Learned estimates of DFT results for known or invented materials

ML-r2SCAN with HSE06 band edges run on RhPb₂/β-Ga₂O₃(2̄01) (remark: this method failed a lab check) finished: n-type Schottky barrier height = 0.62 eV
ML-DFT-r2SCAN run on amorphous silicon aluminum lanthanum boron oxide (Si₀.₇Al₀.₁₇La₀.₀₇B₀.₀₆O₁.₈₅) (remark: a learned potential made the glass) finished: static relative permittivity εr = 5.39
ML-DFT-r2SCAN run on YbIn₃Ga₄Pd₃ (P4/mmm, no. 123) finished: modulus of rigidity = 27.6 GPa
an ML model of a dielectric-dependent hybrid + SOC run on Sr0.5Pb0.5ZrO3/Ba0.5Sr0.5ZrO3 on KNbO3(001) (remark: this method failed a lab check) finished: valence band lineup (first layer measured from the second layer) = 1.34 eV
ML-r2SCAN+rVV10 run on scandium monosilicide (001) [Cmcm]/NbGa₃(101) [I4/mmm] interface (remark: this method failed a lab check) finished: W_sep = 2.52 J/m^2
an ML model of a dielectric-dependent hybrid + SOC run on PbZr₀.₂₅Ti₀.₇₅O₃/Y₀.₅Bi₀.₅Al₀.₂₅Sc₀.₇₅O₃ interface, pseudomorphic on K₀.₅Ag₀.₅TaO₃(001) (remark: this method failed a lab check) finished: valence band lineup (first layer measured from the second layer) = -0.01 eV
ML-DFT-r2SCAN run on Ti2PdPtCu2Al2 (P-4m2) finished: enthalpy of formation = -0.66 eV per atom
ML-DFT-r2SCAN run on C₁₂H₉Cl₄N₂O₂ (P1̄, no. 2) finished: me* = 7.5 m₀
ML-HSE06 + SOC run on In0.3125Ga0.6875P/InP on InP(001) (remark: this method failed a lab check) finished: valence band lineup (first layer measured from the second layer) = 0.28 eV
ML-r2SCAN with HSE06's shift run on amorphous Ge34Se53Te13 (remark: a learned potential made the glass; this method failed a lab check) finished: estimated Tauc gap = 1.16 eV
ML-r2SCAN+rVV10 with HSE06 band edges run on sodium bifluoride (112̄0) [R3̄m]/aluminum phosphide (100) [F4̄3m] heterointerface finished: valence band lineup (film measured from the substrate) = -6.01 eV
ML-DFT-r2SCAN run on Co₃Ga₄(011̄2) slab (R3̄m, no. 166) finished: vacuum work function = 4.51 eV
ML-r2SCAN+rVV10 run on AgGaAt₄ (I4̄, no. 82) finished: effective mass of holes = 1.01 m₀
ML-HSE06 + SOC run on AlAs0.1875Sb0.8125/In0.75Ga0.25As0.25P0.75 on InAs(001) (remark: this method failed a lab check) finished: conduction band lineup (second layer measured from the first layer) = -0.95 eV
ML-DFT-HSE06 run on kesterite Ag₂ZnSnTe₄, Pt at the Zn position (remark: further charges may be stable) finished: acceptor ionization energy (0/1-) = 0.57 eV
ML-DFT-r2SCAN run on CaAgAuAl5 (Imm2) finished: modulus of rigidity = 44.9 GPa